# Surrogate-model predictions

monoclinic C12H14BiCl5N2 (space group P2_1) / ML-r2SCAN + spin-orbit coupling / Eg (r2SCAN+SOC) 2.13 eV
orthorhombic LiAg2AsTeS3 (space group Pmn2_1) / ML-r2SCAN + spin-orbit coupling / Eg (r2SCAN+SOC) 0.91 eV
K2Sr(SeO3)2 (space group R-3m) / ML-r2SCAN + spin-orbit coupling / Eg (r2SCAN+SOC) 4.87 eV
monoclinic C9H13N3O5 (space group P2_1) / ML-r2SCAN + spin-orbit coupling / Eg (r2SCAN+SOC) 3.84 eV
Ba2OSe (space group Pnma) / ML-r2SCAN + spin-orbit coupling / Eg (r2SCAN+SOC) 2.44 eV
monoclinic Ca2AgScS4 (space group P2/m) / ML-r2SCAN + spin-orbit coupling / Eg (r2SCAN+SOC) 1.00 eV
CsK3ZnO3 (space group Cc) / ML-r2SCAN + spin-orbit coupling / Eg (r2SCAN+SOC) 2.20 eV
BiCu3O4 (space group P2/m) / ML-r2SCAN + spin-orbit coupling / Eg (r2SCAN+SOC) 0.39 eV
Si18H28N2O9 (space group C2) / ML-r2SCAN + spin-orbit coupling / Eg (r2SCAN+SOC) 3.74 eV
rhombohedral Rb3B3HfS8 (space group R-3m) / ML-r2SCAN + spin-orbit coupling / Eg (r2SCAN+SOC) 2.21 eV
orthorhombic TlBi2Cl7 (space group Cmmm) / ML-r2SCAN + spin-orbit coupling / Eg (r2SCAN+SOC) 1.94 eV
monoclinic MgHf(AsO4)2 (space group C2/m) / ML-r2SCAN + spin-orbit coupling / Eg (r2SCAN+SOC) 3.83 eV
Cs4RbCuO2Te (space group P4/mmm) / ML-r2SCAN + spin-orbit coupling / Eg (r2SCAN+SOC) 1.08 eV
monoclinic Cs3SbBr6 (space group P2_1/c) / ML-r2SCAN + spin-orbit coupling / Eg (r2SCAN+SOC) 3.04 eV
AgTa(PO4)2 (space group P-3m1) / ML-r2SCAN + spin-orbit coupling / Eg (r2SCAN+SOC) 3.14 eV
Ba5CoSe6 (space group C2/m) / ML-r2SCAN + spin-orbit coupling / Eg (r2SCAN+SOC) 1.39 eV
triclinic C20H14BrInO4 (space group P-1) / ML-r2SCAN + spin-orbit coupling / Eg (r2SCAN+SOC) 2.80 eV
triclinic Na5MgHS2O10 (space group P-1) / ML-r2SCAN + spin-orbit coupling / Eg (r2SCAN+SOC) 5.55 eV
CaPb2O2Cl2 (space group C2) / ML-r2SCAN + spin-orbit coupling / Eg (r2SCAN+SOC) 2.88 eV
triclinic C8H11Cl2NPdSe (space group P-1) / ML-r2SCAN + spin-orbit coupling / Eg (r2SCAN+SOC) 2.46 eV
trigonal H35C33Br2NO5 (space group P3_121) / ML-r2SCAN + spin-orbit coupling / Eg (r2SCAN+SOC) 3.46 eV
Gd3Dy2AsO10 (space group Pmc21) / ML-r2SCAN + spin-orbit coupling (remark: 4f levels left out) / Eg (r2SCAN+SOC) 3.44 eV
RbOGe2 (space group P21/c) / ML-r2SCAN + spin-orbit coupling / Eg (r2SCAN+SOC) 1.60 eV
monoclinic Rb2K4Zn2O5 (space group C2/m) / ML-r2SCAN + spin-orbit coupling / Eg (r2SCAN+SOC) 2.07 eV
monoclinic CH4(H3AsO4)(H2AsO4) (space group P2_1/c) / ML-r2SCAN + spin-orbit coupling / Eg (r2SCAN+SOC) 5.05 eV
triclinic N8H6O6Sr (space group P-1) / ML-r2SCAN + spin-orbit coupling / Eg (r2SCAN+SOC) 2.87 eV
orthorhombic strontium zinc oxysulfide (space group Cmc2_1) / ML-r2SCAN + spin-orbit coupling / Eg (r2SCAN+SOC) 3.05 eV
FrCs6Tl3Ag2Br24 (space group I4/mmm) / ML-r2SCAN + spin-orbit coupling / Eg (r2SCAN+SOC) 0.43 eV
monoclinic TaSb2Cl6 (space group Cm) / ML-r2SCAN + spin-orbit coupling / Eg (r2SCAN+SOC) 0.72 eV
orthorhombic BaDyAuSe3 (space group Cmcm) / ML-r2SCAN + spin-orbit coupling (remark: 4f levels left out) / Eg (r2SCAN+SOC) 1.49 eV
SnIAt2 (space group C2/m) / ML-r2SCAN + spin-orbit coupling / Eg (r2SCAN+SOC) 0.78 eV
monoclinic C16H14TeN2O6 (space group C2/c) / ML-r2SCAN + spin-orbit coupling / Eg (r2SCAN+SOC) 1.82 eV